Crystal & Symmetry & Theory & Free-carrier plasma energy without interband screening [eV] \\
\hline
Sr4Mg3Al & P3m1 & ML-r²SCAN & 2.9 \\
Ca12IrPtRh2 & R-3 & ML-r²SCAN+rVV10 & 2.5 \\
Ge$_{2}$IrMg & Cmcm, no. 63 & ML-r²SCAN & 4.3 \\
AlIrSi$_{2}$V$_{12}$ & Pmmm, no. 47 & ML-r²SCAN & 2.5 \\
LaSSe & I4/mmm, no. 139 & ML-r²SCAN+rVV10 & 5.0 \\
Sc7GeAs2Se5 & R-3m & ML-r²SCAN & 4.0 \\
Pd$_{6}$Pt$_{5}$Si$_{3}$Zn$_{2}$ & C2/m, no. 12 & ML-r²SCAN & 4.5 \\
Ag$_{2}$AlHf$_{2}$MnPd$_{2}$ & P$\bar{4}$m2, no. 115 & ML-r²SCAN & 3.9 \\
Fe$_{4}$La$_{2}$Sb$_{3}$Y & P$\bar{4}$m2, no. 115 & ML-r²SCAN & 1.6 \\
Al$_{3}$IrSn$_{5}$Y$_{2}$ & Fm$\bar{3}$m, no. 225 & ML-r²SCAN & 3.4 \\
Ti2PdZn & Cmcm & ML-r²SCAN & 3.5 \\
Ti4AuNiN2 & P-6m2 & ML-r²SCAN & 3.1 \\
CuPtSn$_{4}$ & P4/mmm, no. 123 & ML-r²SCAN & 6.3 \\
IrNbZn$_{4}$ & F$\bar{4}$3m, no. 216 & ML-r²SCAN & 2.6 \\
Cu$_{2}$La$_{3}$Mg$_{3}$Rh & P$\bar{6}$2m, no. 189 & ML-r²SCAN & 3.3 \\
Pd8Pt2Sn & C2/m & ML-r²SCAN & 4.0 \\
C$_{11}$In$_{2}$Si$_{3}$ & P4$_{2}$/m, no. 84 & ML-r²SCAN & 2.0 \\
IrLaMg$_{4}$ & P$\bar{6}$m2, no. 187 & ML-r²SCAN & 3.3 \\
CaMg$_{2}$Rh & Cmcm, no. 63 & ML-r²SCAN & 4.5 \\
Au$_{3}$CuSr$_{2}$Zn$_{4}$ & P$\bar{4}$m2, no. 115 & ML-r²SCAN & 5.2 \\
PtS$_{4}$Te$_{2}$ & Cmmm, no. 65 & ML-r²SCAN+rVV10 & 3.5 \\
Ag$_{3}$Ga$_{9}$NdPdY$_{3}$ & P4/nmm, no. 129 & ML-r²SCAN & 4.2 \\
As$_{3}$La$_{2}$Rh$_{4}$ & Cmce, no. 64 & ML-r²SCAN & 2.4 \\
PbRuY$_{4}$ & C2/c, no. 15 & ML-r²SCAN & 1.9 \\